Crystal & Method & Remark & Result \\
\hline
ZnCdSe (Zn fraction 0.375)–CdMgS (Cd fraction 0.4375) heterointerface grown on InP(001) & ML-HSE06+SOC & this method failed a lab check & conduction band offset E$_{c}$(Cd$_{0.4375}$Mg$_{0.5625}$S) − E$_{c}$(Zn$_{0.375}$Cd$_{0.625}$Se) 0.56 eV \\
GaAsSb (Sb fraction 0.1875)–InAsP (P fraction 0.5) heterointerface grown on GaP$_{0.0625}$Sb$_{0.9375}$(001) & ML-HSE06+SOC & this method failed a lab check & conduction band offset E$_{c}$(InAs$_{0.5}$P$_{0.5}$) − E$_{c}$(GaAs$_{0.8125}$Sb$_{0.1875}$) -0.01 eV \\
zinc oxide–AlGaN (Al fraction 0.0625) heterointerface grown on ZnO(10−10) & ML-HSE06+SOC & this method failed a lab check & conduction band offset E$_{c}$(Al$_{0.0625}$Ga$_{0.9375}$N) − E$_{c}$(ZnO) 0.35 eV \\
GaAs/Al0.25Ga0.75As0.6875Sb0.3125 on InP(110) & ML-HSE06+SOC & this method failed a lab check & conduction band offset E$_{c}$(Al$_{0.25}$Ga$_{0.75}$As$_{0.6875}$Sb$_{0.3125}$) − E$_{c}$(GaAs) 0.44 eV \\
In$_{0.25}$Al$_{0.75}$As$_{0.375}$Sb$_{0.625}$–In$_{0.8125}$Al$_{0.1875}$As$_{0.625}$Sb$_{0.375}$ heterointerface grown on GaSb(001) & ML-HSE06+SOC & this method failed a lab check & conduction band offset E$_{c}$(In$_{0.8125}$Al$_{0.1875}$As$_{0.625}$Sb$_{0.375}$) − E$_{c}$(In$_{0.25}$Al$_{0.75}$As$_{0.375}$Sb$_{0.625}$) -0.87 eV \\
SiGe (Ge fraction 0.875)–In$_{0.625}$Al$_{0.3125}$Ga$_{0.0625}$As$_{0.1875}$P$_{0.8125}$ heterointerface grown on AlAs$_{0.75}$P$_{0.25}$(001) & ML-HSE06+SOC & this method failed a lab check & conduction band offset E$_{c}$(In$_{0.625}$Al$_{0.3125}$Ga$_{0.0625}$As$_{0.1875}$P$_{0.8125}$) − E$_{c}$(Si$_{0.125}$Ge$_{0.875}$) 0.14 eV \\
InGaAs (In fraction 0.4375)–InAlP (In fraction 0.125) heterointerface grown on AlP(001) & ML-HSE06+SOC & this method failed a lab check & conduction band offset E$_{c}$(In$_{0.125}$Al$_{0.875}$P) − E$_{c}$(In$_{0.4375}$Ga$_{0.5625}$As) 0.01 eV \\
germanium–AlGaAs (Al fraction 0.1875) heterointerface grown on Si$_{0.03125}$Ge$_{0.96875}$(110) & ML-HSE06+SOC & this method failed a lab check & conduction band offset E$_{c}$(Al$_{0.1875}$Ga$_{0.8125}$As) − E$_{c}$(Ge) 0.12 eV \\
Al0.5625Ga0.4375Sb/In0.625Al0.375As0.875P0.125 on GaAs(001) & ML-HSE06+SOC & this method failed a lab check & conduction band offset E$_{c}$(In$_{0.625}$Al$_{0.375}$As$_{0.875}$P$_{0.125}$) − E$_{c}$(Al$_{0.5625}$Ga$_{0.4375}$Sb) -0.06 eV \\
InAlN (In fraction 0.3125)–AlGaN (Al fraction 0.9375) heterointerface grown on GaN(0001) & ML-HSE06+SOC & this method failed a lab check & conduction band offset E$_{c}$(Al$_{0.9375}$Ga$_{0.0625}$N) − E$_{c}$(In$_{0.3125}$Al$_{0.6875}$N) 1.46 eV \\
In$_{0.6875}$Al$_{0.3125}$As$_{0.0625}$Sb$_{0.9375}$–aluminum antimonide heterointerface grown on AlAs$_{0.375}$Sb$_{0.625}$(001) & ML-HSE06+SOC & this method failed a lab check & conduction band offset E$_{c}$(AlSb) − E$_{c}$(In$_{0.6875}$Al$_{0.3125}$As$_{0.0625}$Sb$_{0.9375}$) 0.24 eV \\
Si0.03125Ge0.96875/Si0.875Sn0.125 on Si(110) & ML-HSE06+SOC & this method failed a lab check & conduction band offset E$_{c}$(Si$_{0.875}$Sn$_{0.125}$) − E$_{c}$(Si$_{0.03125}$Ge$_{0.96875}$) -0.35 eV \\